Formula; Method; Remark; Hole barrier from the first layer into the second [eV]
interface of In₀.₂₅Ga₀.₇₅As with Al₀.₃₁₂₅Ga₀.₆₈₇₅As₀.₄₃₇₅Sb₀.₅₆₂₅ on a (001) GaAs substrate; ML-HSE06+SOC; this method failed a lab check; -0.49
interface of Al₀.₁₂₅Ga₀.₈₇₅P₀.₆₈₇₅Sb₀.₃₁₂₅ with Al₀.₂₅Ga₀.₇₅As on a (110) GaAs substrate; ML-HSE06+SOC; this method failed a lab check; 0.24
interface of Al₀.₈₁₂₅Ga₀.₁₈₇₅As₀.₈₇₅P₀.₁₂₅ with aluminum antimonide on a (110) InP substrate; ML-HSE06+SOC; this method failed a lab check; -0.84
interface of Al₀.₇₅Ga₀.₂₅P with Al₀.₁₈₇₅Ga₀.₈₁₂₅As₀.₈₇₅P₀.₁₂₅ on a (001) GaAs₀.₅₆₂₅P₀.₄₃₇₅ substrate; ML-HSE06+SOC; this method failed a lab check; -0.78
interface of Si₀.₃₄₃₇₅Ge₀.₆₅₆₂₅ with Si₀.₆₅₆₂₅Ge₀.₃₄₃₇₅ on a (001) Ge₀.₉Sn₀.₁ substrate; ML-HSE06+SOC; this method failed a lab check; 0.14
interface of Si₀.₃₄₃₇₅Ge₀.₆₅₆₂₅ with Si₀.₈₇₅Ge₀.₀₆₂₅Sn₀.₀₆₂₅ on a (001) Si substrate; ML-HSE06+SOC; this method failed a lab check; 0.36
interface of In₀.₀₆₂₅Ga₀.₉₃₇₅N with Al₀.₁₂₅Ga₀.₈₇₅N on a (0001) AlN substrate; ML-HSE06+SOC; this method failed a lab check; 0.22
interface of Al₀.₂₅Ga₀.₇₅P with In₀.₈₇₅Ga₀.₁₂₅P on a (001) AlAs₀.₇₅P₀.₂₅ substrate; ML-HSE06+SOC; this method failed a lab check; -0.16